| Compound | Method | Remark | Result |
|---|---|---|---|
| La0.5Y0.5ScO3/LaScO3 interface (substrate: KTaO3(001)) | an ML model of a dielectric-dependent hybrid+SOC | this method failed a lab check | barrier height for electrons going from La0.5Y0.5ScO3 to LaScO3 -0.1 eV |
| KTaO3/Ba0.5Sr0.5Hf0.25Ti0.75O3 interface (substrate: PbTiO3(001)) | an ML model of a dielectric-dependent hybrid+SOC | this method failed a lab check | barrier height for electrons going from KTaO3 to Ba0.5Sr0.5Hf0.25Ti0.75O3 0.0 eV |
| β-In0.25Ga1.75O3/β-Al0.25In0.25Ga1.5O3 interface (substrate: β-Al0.5In0.25Ga1.25O3(010)) | an ML model of a dielectric-dependent hybrid+SOC | this method failed a lab check | barrier height for electrons going from β-In0.25Ga1.75O3 to β-Al0.25In0.25Ga1.5O3 0.2 eV |
| SrSn0.75Ge0.25O3/La0.5Y0.5ScO3 interface (substrate: BaSn0.5Ti0.5O3(001)) | an ML model of a dielectric-dependent hybrid+SOC | this method failed a lab check | barrier height for electrons going from SrSn0.75Ge0.25O3 to La0.5Y0.5ScO3 3.0 eV |
| β-In0.5Ga1.5O3/β-AlIn0.5Ga0.5O3 interface (substrate: β-AlGaO3(010)) | an ML model of a dielectric-dependent hybrid+SOC | this method failed a lab check | barrier height for electrons going from β-In0.5Ga1.5O3 to β-AlIn0.5Ga0.5O3 0.5 eV |
| PbTiO3/CaSn0.5Ge0.5O3 interface (substrate: LaAl0.75Ga0.25O3(001)) | an ML model of a dielectric-dependent hybrid+SOC | this method failed a lab check | barrier height for electrons going from PbTiO3 to CaSn0.5Ge0.5O3 0.8 eV |
| BaZr0.5Sn0.5O3/PbHfO3 interface (substrate: Ca0.5Pb0.5Sn0.5Ti0.5O3(001)) | an ML model of a dielectric-dependent hybrid+SOC | this method failed a lab check | barrier height for electrons going from BaZr0.5Sn0.5O3 to PbHfO3 -2.1 eV |
| β-In0.25Ga1.75O3/β-Al0.75Ga1.25O3 on β-AlGaO3(−201) | an ML model of a dielectric-dependent hybrid+SOC | this method failed a lab check | barrier height for electrons going from β-In0.25Ga1.75O3 to β-Al0.75Ga1.25O3 0.7 eV |
| LaInO3/SrTiO3 interface (substrate: La0.5Y0.5Sc0.5Lu0.5O3(001)) | an ML model of a dielectric-dependent hybrid+SOC | this method failed a lab check | barrier height for electrons going from LaInO3 to SrTiO3 -1.4 eV |
| BaTiO3/LaScO3 interface (substrate: Ba0.5Sr0.5Zr0.5Ti0.5O3(001)) | an ML model of a dielectric-dependent hybrid+SOC | this method failed a lab check | barrier height for electrons going from BaTiO3 to LaScO3 2.8 eV |
| β-Al1.25Ga0.75O3/β-Ga2O3 interface (substrate: β-Al1.5Ga0.5O3(−201)) | an ML model of a dielectric-dependent hybrid+SOC | this method failed a lab check | barrier height for electrons going from β-Al1.25Ga0.75O3 to β-Ga2O3 -1.2 eV |
| SrSnO3/K0.5Na0.5TaO3 interface (substrate: Sr0.5Ca0.5SnO3(001)) | an ML model of a dielectric-dependent hybrid+SOC | this method failed a lab check | barrier height for electrons going from SrSnO3 to K0.5Na0.5TaO3 -0.1 eV |